# Properties predicted by machine learning for possibly hypothetical materials (not simulated directly)

formula & symmetry & theory & plasma frequency [eV] \\
\hline
Ta2Ni9Cu & C2/m & ML-r2SCAN & 2.73 \\